Within ML-r²SCAN, MgRh4B (P6/mmm) is found to have an elastic constant C12 of 156 GPa.
Within ML-r²SCAN, TaWBC (Cmcm) is found to have an elastic constant C12 of 204 GPa.
SrFe(CO3)2 (P-1) was studied in ML-r2SCAN+U, where its elastic constant C12 equals 81 GPa.
CaBeZnWO6 (F-43m) was studied in ML-r²SCAN, where its elastic constant C12 equals 115 GPa.
Within ML-r²SCAN, ScRe2C2 (Fddd) is found to have an elastic constant C12 of 189 GPa.
Within ML-r²SCAN, La6Mn3Zn6Ni2Ag (P2) is found to have an elastic constant C12 of 42 GPa.
Within ML-r2SCAN+rVV10, EuCo2As2 (I4/mmm) is found to have an elastic constant C12 of 33 GPa.
CaTa3Ge2 (P6/mmm) was studied in ML-r²SCAN, where its elastic constant C12 equals 91 GPa.
La2Rh3PtGa4 (I4/mcm) was studied in ML-r²SCAN, where its elastic constant C12 equals 97 GPa.
MnCo2PtN (P4/mmm) was studied in ML-r²SCAN, where its elastic constant C12 equals 146 GPa.
Within ML-r²SCAN, Ca2AuZn3 (Fmmm) is found to have an elastic constant C12 of 41 GPa.
Rh4Ga2P (P4/mmm) was studied in ML-r²SCAN, where its elastic constant C12 equals 164 GPa.